Estimates for ideal, clean interfaces

{"compound": "Fd-3m Si (110)/I-42d CuGaTe₂ (110) junction", "method": "ML-r2SCAN+rVV10", "work of separation [J/m^2]": 1.24}